Estimates from a network trained on simulations (not first-principles results)

Bi2CrSbO7 [Imma]; ML-r²SCAN+U; longitudinal wave velocity: 5.86 km s⁻¹
Sc5NiPd4 [P4/mmm]; ML-r2SCAN meta-GGA; 700–1350 nm absorption cross section per volume of a sphere in water in the small-particle limit: 7.15 μm²/μm³
Be4Cl12KNa3 [R32, no. 155]; ML-r²SCAN+rVV10 shifted to the HSE06 gap; photon energy at which the direct absorption coefficient reaches 1 μm⁻¹: 7.24 eV
Hf5NiRh6 [Immm, no. 71]; ML-r2SCAN meta-GGA; imaginary part of the interband dielectric function at 2 eV: 17.7